Machine-learning estimates, not calculations

{"formula": "m-HfO2", "case": "Sc substituting for Hf complexed with Be substituting for Hf (Sc_Hf–Be_Hf)", "xc": "ML-HSE06", "binding energy (positive if they attract) (between neutral defects) [eV]": 1.09}
{"formula": "diamond cubic Si", "case": "Mg at a substitutional site complexed with Al at a substitutional site (Mg_Si–Al_Si)", "xc": "ML-HSE06", "remark": "shallow levels aren't counted", "transition level below conduction band (0/-1) [eV]": 0.75}
{"formula": "monoclinic HfO4Zr", "sg": "Pc", "case": "Li substituting for Hf complexed with Li substituting for Hf (Li_Hf–Li_Hf), ordered alloy structure", "xc": "surrogate HSE06", "remark": "shallow levels aren't counted", "transition level above valence band (-1/-2) [eV]": 1.33}
{"formula": "alpha-Al2O3", "case": "N substituting for O complexed with Fe substituting for Al (N_O–Fe_Al)", "xc": "ML-predicted HSE06", "binding energy (positive if they attract) (Fermi level at mid-gap) [eV]": 0.48}
{"formula": "4H-CSi", "case": "Te substituting for Si complexed with Sc substituting for Si (Te_Si–Sc_Si)", "xc": "surrogate HSE06", "binding energy (positive if they attract) (Sc_Si(-1) + Te_Si(+2) → Sc_Si–Te_Si(+1)) [eV]": 0.9}
{"formula": "GaN", "sg": "P63mc", "case": "Ta migration by the vacancy mechanism, wurtzite, on Ga's site, paired with a vacancy of Ga, charge -3", "xc": "surrogate r2SCAN", "migration barrier [eV]": 2.48}
{"formula": "alpha-quartz O2Si", "sg": "P3_221", "case": "Na interstitial complexed with Sc substituting for Si (Na_i–Sc_Si)", "xc": "ML-HSE06", "binding energy (positive if they attract) (Sc_Si(-1) + Na_i(-1) → Sc_Si–Na_i(-2)) [eV]": 0.07}
{"formula": "β-Ga2O3", "sg": "C2/m", "case": "In on Ga's site next to interstitial Li", "xc": "ML-estimated HSE06", "binding energy (positive if they attract) (In_Ga(0) + Li_i(+1) → In_Ga–Li_i(+1)) [eV]": 0.03}
{"formula": "bixbyite In2O3", "sg": "Ia-3", "case": "Mo substituting for In complexed with Cu substituting for In (Mo_In–Cu_In)", "xc": "ML-predicted HSE06", "binding energy (positive if they attract) (Cu_In(0) + Mo_In(+3) → Cu_In–Mo_In(+3)) [eV]": 0.48}
{"formula": "zinc blende InP", "sg": "F-43m", "case": "Zn substituting for In complexed with Na substituting for In (Zn_In–Na_In)", "xc": "estimated HSE06", "remark": "shallow levels aren't counted", "transition level below conduction band (-2/-3) [eV]": 0.5}
{"formula": "monoclinic GaInO4Zn", "sg": "P2/m", "case": "Na substituting for Ga complexed with Mg substituting for Ga (Na_Ga–Mg_Ga), ordered alloy structure", "xc": "estimated HSE06", "binding energy (positive if they attract) (Mg_Ga(0) + Na_Ga(0) → Mg_Ga–Na_Ga(0)) [eV]": 0.66}
{"formula": "CuAu-I ordered As2GaIn", "case": "Li substituting for In complexed with Li substituting for Ga (Li_In–Li_Ga), ordered alloy structure", "xc": "ML-estimated HSE06", "binding energy (positive if they attract) (Li_Ga(0) + Li_In(-1) → Li_Ga–Li_In(-1)) [eV]": 0.57}
{"formula": "wurtzite AlN", "case": "Sn substituting for Al complexed with Hf substituting for Al (Sn_Al–Hf_Al)", "xc": "ML-estimated HSE06", "remark": "shallow levels aren't counted", "transition level above valence band (+2/0) [eV]": 3.67}
{"formula": "c-AsB", "case": "Lu substituting for B complexed with Ca substituting for B (Lu_B–Ca_B)", "xc": "ML-estimated HSE06", "binding energy (positive if they attract) (Fermi level at mid-gap) [eV]": 0.11}
{"formula": "hexagonal GeO2", "case": "Ge vacancy complexed with Se substituting for O (V_Ge–Se_O)", "xc": "ML-predicted HSE06", "binding energy (positive if they attract) (Se_O(0) + v_Ge(-2) → Se_O–v_Ge(-2)) [eV]": 3.59}
{"formula": "B4 OZn", "case": "F interstitial complexed with Hf substituting for Zn (F_i–Hf_Zn)", "xc": "surrogate HSE06", "binding energy (positive if they attract) (Hf_Zn(+2) + F_i(-1) → Hf_Zn–F_i(+1)) [eV]": 1.28}
{"formula": "monoclinic ZrO2", "sg": "P21/c", "case": "S on O's site next to interstitial H", "xc": "ML-HSE06", "binding energy (positive if they attract) (S_O(+2) + H_i(+1) → S_O–H_i(+3)) [eV]": 0}
{"formula": "cubic O3Y2", "sg": "Ia-3", "case": "Zr substituting for Y complexed with As substituting for O (Zr_Y–As_O)", "xc": "ML-estimated HSE06", "binding energy (positive if they attract) (As_O(+5) + Zr_Y(+1) → As_O–Zr_Y(+6)) [eV]": -0.75}
{"formula": "HfSiO4", "sg": "I41/amd", "case": "F on O's site next to Na on Si's site", "xc": "estimated HSE06", "binding energy (positive if they attract) (Fermi level at the valence band's top) [eV]": 0.97}
{"formula": "2H-WS2", "sg": "P63/mmc", "case": "In on W's site next to Nb on W's site", "xc": "ML-HSE06", "binding energy (positive if they attract) (In_W(-1) + Nb_W(-1) + h⁺ → In_W–Nb_W(-1)) [eV]": -0.23}
{"formula": "GaAs", "sg": "F-43m", "case": "C migration by the vacancy mechanism, zinc-blende, on As's site, paired with a vacancy of As, charge -2", "xc": "ML-HSE06", "migration barrier [eV]": 2.53}
{"formula": "zinc blende GeSi", "case": "Ba substituting for Ge complexed with Ag substituting for Ge (Ba_Ge–Ag_Ge), ordered alloy structure", "xc": "estimated HSE06", "binding energy (positive if they attract) (Ag_Ge(-1) + Ba_Ge(0) → Ag_Ge–Ba_Ge(-1)) [eV]": 0.95}